Surrogate-model predictions

1. zinc-blende InP, nitrogen incorporated on the phosphorus sublattice next to interstitial vanadium: ML-HSE06 pairing energy (neutral pair from neutral constituents, positive if bound) 0.53 eV
2. C (Fd-3m), one Ca atom in place of a host C atom and Ge on the C sublattice side by side: ML-HSE06 pair binding energy (Ca_C(0) + Ge_C(0) → Ca_C–Ge_C(0)) 2.37 eV
3. ZnS (F-43m), Pd migration by the interstitial mechanism, zinc-blende, charge +2: ML-predicted r2SCAN diffusion barrier 0.76 eV
4. ZnTe, interstitial C atoms with charge +2, zinc-blende: ML-predicted r2SCAN diffusion barrier 0.69 eV
5. GeO2 (P42/mnm), mobile interstitial Mo in charge state +4, rutile: estimated r2SCAN migration barrier 1.81 eV
6. wurtzite AlN, interstitial Mn beside Ti on the Al site: ML-HSE06 binding energy (positive if they attract) (Ti_Al(+1) + Mn_i(0) → Ti_Al–Mn_i(+1)) 0.75 eV
7. wurtzite GaN (P63mc), P on Ga's site next to interstitial Fe: surrogate HSE06 (remark: shallow levels aren't counted) E(+4/+3) − E_VBM 0.1 eV
8. zinc-blende GaAs, nearest-neighbour configuration of Li substituting for Ga and an extra Ni atom between lattice sites: surrogate HSE06 complex binding energy for total charge 0 1.54 eV